Surrogate-model predictions

R-3m NaHF2(01-12) on R-3m RbLaS2(10-11) | surrogate r2SCAN+rVV10 | work per unit area to separate the interface into two free surfaces 0.37 J m-2
Co₂MnSn(110) on a Mo₂N(001) substrate | surrogate r2SCAN+rVV10 | work per unit area to separate the interface into two free surfaces 3.45 J m-2
Pnma SrNbO3(010) on Fm-3m NaCl(110) | surrogate r2SCAN+rVV10 (remark: this method failed a lab check: work of separation) | work per unit area to separate the interface into two free surfaces 0.81 J m-2
LaNi₂(100) on a RbF(100) substrate | surrogate r2SCAN+rVV10 (remark: this method failed a lab check: work of separation) | work per unit area to separate the interface into two free surfaces 0.64 J m-2
Cu₂CdSnTe₄(001) on a ZnIn₂Te₄(001) substrate | surrogate r2SCAN+rVV10 | work per unit area to separate the interface into two free surfaces 0.94 J m-2
PtGe(001) on a NdZn(110) substrate | surrogate r2SCAN+rVV10 | work per unit area to separate the interface into two free surfaces 2.53 J m-2
HfMo₂(110) on a ZnAl₂Se₄(001) substrate | surrogate r2SCAN+rVV10 (remark: this method failed a lab check: work of separation) | work per unit area to separate the interface into two free surfaces 2.34 J m-2
CuAu(101) on an AlB2-type YSi₂(101̄0) substrate | surrogate r2SCAN+rVV10 | work per unit area to separate the interface into two free surfaces 2.39 J m-2